These calculated values have been blurred a little, so none is exact.

The approximate DFT-HSE06 migration barrier in the (0 0 1) plane for Ta migration by the interstitial mechanism in AlN (P63mc, wurtzite, charge +2, unpaired electrons: 1) is 2.26 eV.
If you need the migration energy barrier along the [0 0 1] direction for Zr_i migration in θ-alumina (q=+2), approximate DFT-HSE06 gives 2.29 eV.
The approximate DFT-r2SCAN result for the energy barrier for three-dimensional migration of Pt_i migration in rhombohedral lanthanum aluminate (q=0) is about 1.0 eV.
Turning to V_Ti-mediated In_Ti diffusion in hcp titanium, the approximate DFT-r2SCAN migration barrier in the (0 0 1) plane amounts to 0.11 eV.
The approximate DFT-HSE06 energy barrier for three-dimensional migration for V_C-mediated N_C diffusion in diamond-cubic carbon (q=-1, unpaired electrons: 2) (remark: If the spin changes on the way, to 0 unpaired electrons, the barrier in r2SCAN could be as low as 5.76 eV; If the spin changes on the way, to 0 unpaired electrons, the barrier in HSE06 could be as low as 6.05 eV, or lower if opposite spins part) is 6.9 eV.
The predicted energy barrier for three-dimensional migration for Br migration by the interstitial mechanism in MgO (Fm-3m, rock-salt, charge -1), using approximate DFT-HSE06, is 1.90 eV.
Property: energy barrier for three-dimensional migration; system: Cl_i migration in zinc-blende ZnS (q=+1); approximate DFT-HSE06 value: about 0.83 eV.
Applied to Ru_i migration in zinc-blende ZnS (q=0, unpaired electrons: 2), approximate DFT-r2SCAN gives the energy barrier for three-dimensional migration as 0.59 eV.
As for Ni_i migration in bixbyite scandium oxide (q=0), the energy barrier for three-dimensional migration with approximate DFT-r2SCAN comes out at about 0.71 eV.
